Surrogate-model predictions

We ran estimated r2SCAN+rVV10 on cubic La (110)/orthorhombic BiVO4 (010) (remark: this method failed a lab check: work of separation) and found that its work of separation per unit area is 2.5 J/m2. We ran estimated r2SCAN+rVV10 on monoclinic NbTe2 (10-1)/orthorhombic Co2Si (001) and found that its work of separation per unit area is 1.6 J/m2. We ran estimated r2SCAN+rVV10 on MAX-phase Ti2AlN (10-10)/trigonal BaZnO2 (10-10) (remark: this method failed a lab check: work of separation) and found that its work of separation per unit area is 2.1 J/m2. We ran estimated r2SCAN+rVV10 on tetragonal TiAl (001)/hexagonal TiB2 (10-11) and found that its work of separation per unit area is 5 J/m2. We ran estimated r2SCAN+rVV10 on NiAl(110) on B2O3(01−11) (trigonal boria structure) (remark: this method failed a lab check: a work of adhesion's change between two substrates) and found that its interface separation energy is 0.5 J/m2. We ran estimated r2SCAN+rVV10 on Pm-3m LiTl(110) on R-3m PdCoO2(01-12) and found that its work of separation per unit area is 2 J/m2. We ran estimated r2SCAN+rVV10 on trigonal TiTe2 (0001)/trigonal NiTe2 (0001) and found that its work of separation per unit area is 0.5 J/m2. We ran estimated r2SCAN+rVV10 on cubic YZn (100)/cubic SrCl2 (111) (remark: this method failed a lab check: work of separation) and found that its work of separation per unit area is 0.5 J/m2. We ran estimated r2SCAN+rVV10 on orthorhombic ThS2 (100)/rock-salt KH (100) and found that its work of separation per unit area is 0.3 J/m2. When tetragonal ZrS (001)/hexagonal AlN (11-20) is calculated with estimated r2SCAN+rVV10 (remark: this method failed a lab check: work of separation), the work of separation per unit area is 0.6 J/m2. We ran estimated r2SCAN+rVV10 on hexagonal Mg (0001)/rhombohedral BiFeO3 (11-20) (remark: this method failed a lab check: work of separation) and found that its work of separation per unit area is 2.6 J/m2. When orthorhombic CsCuO (110)/orthorhombic RuSb2 (010) is calculated with estimated r2SCAN+rVV10, the work of separation per unit area is 0.5 J/m2. We ran estimated r2SCAN+rVV10 on cubic LiZn (100)/hexagonal BaAgP (10-10) (remark: this method failed a lab check: work of separation) and found that its work of separation per unit area is 1.2 J/m2. When P63/mmc Cd(0001) on Pnma PtGe(001) is calculated with estimated r2SCAN+rVV10, the work of separation per unit area is 1.5 J/m2. When cubic BaMoO3 (111)/SiO2 (101) (I-42d) is calculated with estimated r2SCAN+rVV10 (remark: this method failed a lab check: work of separation), the work of separation per unit area is 2.7 J/m2. We ran estimated r2SCAN+rVV10 on CrB-type TaB (001)/cubic YH2 (110) and found that its work of separation per unit area is 2.4 J/m2.